These calculated values have been blurred a little, so none is exact.

For migration of the Ru_Ir–v_Ir pair in Ir, the approximate r2SCAN vacancy formation energy E_f is 1.67 eV.
In the case of the (Mg_Ga + C_As) complex in GaAs, the lowest obtained energy ΔE_min at 4.7 Å defect spacing and charge -2, measured from the closest-pair configuration from approximate r2SCAN is 0.44 eV.
Next is migration of the Sc_Zn–v_Zn pair in ZnSe (1- charge state), where approximate r2SCAN puts the three-dimensional migration energy at 1.08 eV.
System: a MoP (10-11) contact on LaOF (001) (remark: this method failed a lab check: a barrier's change between two metals on one substrate); functional: approximate r²SCAN+rVV10 with HSE06 band edges; Schottky barrier to the conduction band: 2.70 eV.
The approximate r²SCAN+rVV10 with HSE06 band edges data give the Schottky barrier to the conduction band for orthorhombic perovskite-structured YAlO3 (001) covered by Sn (100) as 3.80 eV.
For the segregation energy E_seg from the Si0.5Ge0.5 interior of Zn in place of Ge or Si at the interface of Si0.5Ge0.5 on Si(110) (1.19×10¹⁴ per cm²) (remark: the alloy is an ordered stand-in), approximate HSE06 yields about 0.0 eV.
For a system consisting of the Si0.5Ge0.5/Si(110) heterojunction with Te on an interfacial Ge or Si site (1.19·10¹⁴ at./cm²) (remark: the alloy is an ordered stand-in), the approximate r2SCAN impurity energy in bulk Si0.5Ge0.5 relative to bulk silicon is about 0.04 eV.
The entry for the (H_i + Ge_Si) complex in Si records the approximate HSE06 association energy for neutral pair from neutral constituents (positive means attraction) as about -0.01 eV.
Question: For O_As at the AlAs/GaAs(001) interface (1.56·10¹⁴ at./cm²) (remark: a nearly equal site gives another shift), what is the shift of the VBO and CBO (AlAs − GaAs) in approximate r2SCAN? Answer: 0.03 eV.
With exchange and correlation described by approximate PBE0, the trap level Et − Ev (-6/-5) for the (Ta_Hf + La_Hf) complex in HfO2 (Pca21) (remark: some electrons of La_Hf–Ta_Hf(-5) may be the host's own; La_Hf–Ta_Hf(-5) may not be converged; some electrons of La_Hf–Ta_Hf(-6) may be the host's own; La_Hf–Ta_Hf(-6) may not be converged) is 6.20 eV.
Within approximate HSE06, the segregation energy E_seg from the GaAs interior for Cu as an interstitial at the interface of In0.25Ga0.75As on GaAs(001) (1.56×10¹⁴ per cm²) comes to about -0.2 eV.
Next is N on O's site in cubic Sc2O3 (Ia-3), where approximate HSE06 puts the metastable trap depth Ec − Et (+3/+4) at 4.4 eV.
This section concerns In0.25Ga0.75As0.5Sb0.5/AlAs0.4375Sb0.5625 on GaSb(001), whose CBO (AlAs0.4375Sb0.5625 relative to In0.25Ga0.75As0.5Sb0.5) in approximate HSE06 + SOC is 0.45 eV.
The approximate r²SCAN+rVV10 with HSE06 band edges data give the Schottky barrier to the conduction band for 1L GaTe on a Ru (10-11) electrode (remark: this method failed a lab check: a barrier's change between two contacts, against spectra) as 0.78 eV.
The segregation energy E_seg from the In0.5Al0.5As interior for Fe incorporated on Al or In sites at the In0.5Al0.5As/InP(001) heterojunction interface (1.43·10¹⁴ at./cm²), according to approximate HSE06, is about -0.1 eV.
Approximate r2SCAN | the Ag_Si defect in Si | trap level Et − Ev (-1/0) | about 0.08 eV
When In0.1875Al0.8125As/In0.3125Ga0.6875As0.5625P0.4375 on GaAs(001) is treated with approximate HSE06 + SOC, the VBO (In0.1875Al0.8125As relative to In0.3125Ga0.6875As0.5625P0.4375) is about -0.5 eV.
